Estimated by a model fitted to DFT

* zinc-blende ZnSe, P interstitial migration, net charge +5: surrogate r2SCAN migration barrier 2.25 eV
* corundum aluminum oxide, Zn interstitial migration, net charge 0: estimated r2SCAN migration barrier 1.47 eV
* tetragonal STO, In interstitial migration, singly positive: estimated r2SCAN migration barrier 1.03 eV
* zinc-blende GaP in F-43m, O on P's site next to Zr on Ga's site: surrogate HSE06 Eb (O(P)^{•} + Zr(Ga)^{•} ⇌ (O(P)–Zr(Ga))^{••}, > 0 is attractive) 0.16 eV
* β-gallium(III) oxide, Te(O)-Ca(Ga) associate: surrogate HSE06 Eb (Fermi level at the host's own trapped hole's level, > 0 is attractive) 1.9 eV
* zinc-blende boron arsenide, O interstitial migration, doubly negative: ML-HSE06 migration barrier 1.86 eV
* argutite (germania), Sr(Ge)-Cd(Ge) associate: surrogate HSE06 Eb (Cd(Ge)^{×} + Sr(Ge)^{×} ⇌ (Cd(Ge)–Sr(Ge))^{×}, > 0 is attractive) 1.44 eV
* wurtzite gallium(III) nitride in P63mc, hexagonal, Nb(Ga)-Fe(Ga) associate: estimated HSE06 Eb (neutral pair from neutral constituents, > 0 is attractive) 0.69 eV